Estimates, from a fitted model

Columns: ML-estimated bandgap [eV]; ML-estimated linear thermal expansion coefficient [10⁻⁶ K⁻¹]; ML-estimated bulk modulus B [gigapascals]; ML-estimated thermal conductivity λ [W/mK]; ML-estimated Debye temperature [K]
Li0.4Ag0.6F, 3.69, 27.5, 63, 1.4, 260
Sr4SbAsO, 1.41, 15.7, 48, 1.1, 260
TiCo0.95Fe0.05Sb, 0.96, 9.0, 140, 18, 410
Ce2Ag8I18O53, 2.58, 22.1, 34, 1.0, 210
RbLi6PPt2O9, 2.61, 19.5, 69, 1.9, 370
barium sulphite, 5.89, 18.2, 52, 2.4, 290
Sn0.07Ca0.93Se, 3.40, 15.4, 52, 3.5, 310
Zn0.64Co0.36Ga2Se4, 2.17, 10.0, 48, 2.0, 250
Cu3PS3.16Se0.84 (space group Pmn21), 2.08, 10.9, 90, 1.7, 320
Ba3GeAsPSe8, 1.76, 16.9, 31, 0.56, 190
Sn0.25B0.75, 1.54, 6.2, 130, 33, 600
Be4GeSe6, 2.30, 9.0, 57, 5.9, 340
TiAlGaO5, 3.71, 9.7, 170, 5.0, 660
Cs0.2K0.8Cl (space group Fm-3m), 8.15, 38.7, 18, 2.5, 200
AsO3 (space group Pm-3m), 2.91, 8.2, 140, 35, 600
AgHgAsSe3, 1.44, 15.3, 31, 0.34, 150
HoHSe0.9S0.1, 2.11, 12.9, 80, 2.8, 310
ScAg(AsSe3)2, 1.14, 14.5, 33, 0.9, 190
CuHg3C6S6N6Cl2 (space group R3c), 2.56, 17.8, 17, 1.2, 160
RbCa2(VO3)5, 2.71, 9.5, 47, 2.2, 360
Mg3Ho2(PSe4)4, 1.96, 12.6, 32, 1.3, 200
ScTl2CoO4, 1.80, 11.0, 80, 2.9, 250
Mg0.42Zn0.58O, 4.22, 5.4, 130, 17, 500
Cs2Mg2Cd9Sn3Se18, 1.75, 11.2, 29, 0.63, 170
AgLa2NbO6, 3.09, 8.6, 120, 1.1, 330
CdSb1.96P0.04O6, 3.34, 7.2, 130, 9, 390
CsNdFe2O5, 1.99, 11.9, 110, 3.3, 380
LiTlSe2, 1.41, 12.4, 32, 1.4, 180
Si0.75Ir0.25C, 1.57, 4.1, 220, 36, 640
Rb3Er3P4O16, 6.71, 14.4, 63, 1.6, 370
GeS0.74Te0.26, 0.97, 13.9, 37, 0.9, 230
Rb8Ce2Si6S19, 2.83, 17.9, 25, 0.8, 220